orthorhombic Au2Fe2Hf [No. 70]; ML-r2SCAN; unscreened Drude plasma frequency ħω_p 3.0 eV
monoclinic V24Bi7AsO72 [No. 5]; ML-r2SCAN; strongest infrared line wavenumber 743 cm^-1
Fm-3m Al(100) on P2/c ScTaO4(010); ML-r2SCAN+rVV10; dipole-induced potential shift at the interface 1.1 eV
rhombohedral Sb2AsP [No. 160]; ML-r2SCAN+rVV10; V/N 26 Å3/atom
triclinic Cu3MgY [No. 2]; ML-r2SCAN; intensity reflection coefficient at 650 nm 72 %
cubic ZnRhNiMn [No. 216]; ML-r2SCAN; B/G ratio 2.4
hexagonal Sn7Cu2In3Ca5 [No. 193]; ML-r2SCAN; imaginary part of the dielectric constant due to interband transitions at 2 eV 26
tetragonal ZnCaNF [No. 129], at T = 300 K; ML-r2SCAN; median mean free path (MFP) of heat-conducting phonons 12 nm
orthorhombic Ni3Ru2Si3 [No. 62]; ML-r2SCAN; E(lowest non-FM order) − E(FM) -1 meV per magnetic atom
tetragonal CuCrZnCa3Ge5 [No. 129]; ML-r2SCAN; Debye temperature θD 339 K
tetragonal V4Ag2CaO12 [No. 125], at T = 300 K; ML-r2SCAN; lattice thermal conductivity including grain-boundary scattering (100 nm grains) 1.4 W m-1 K-1
orthorhombic AlSc2 [No. 62]; ML-r2SCAN; unscreened Drude plasma frequency ħω_p 2.3 eV